V2CrAl (space group No. 123) was studied in ML-r²SCAN, where its total magnon bandwidth W_mag equals 847 meV. Within ML-r2SCAN+rVV10, the Pd(111)–Ti-terminated Ti2SnC(0001) interface is found to have an interlayer distance at the interface of 2.19 Å. Within ML-r2SCAN+rVV10, Rb2Sn2Te5 (space group No. 15) is found to have a B/G ratio of 2.02. Cs6CaS4 (space group P63mc) (at 300 K) was studied in ML-r2SCAN+rVV10, where its κ_lat (c axis) equals 0.61 W m⁻¹ K⁻¹. Within ML-r2SCAN+U, Co3Ga4(AsO4)6 (space group P-1) is found to have a largest site-resolved magnetic moment of 2.62 Bohr magnetons. Within ML-r2SCAN+U, Ra3Ni3H8F4 (space group No. 146) is found to have a VB1–VB2 splitting in the spin channel of the VBM of 0.113 eV. Within ML-r2SCAN shifted to the HSE06 gap, RaHf7TiZn7I6F42 (space group No. 22) is found to have an absorption threshold for vertical transitions at α = 10 μm⁻¹ of 3.76 eV. Within ML-r²SCAN, CsAsV2O8 (space group No. 147) is found to have an effective mass of electrons in the (001) plane of 2.30 m_0.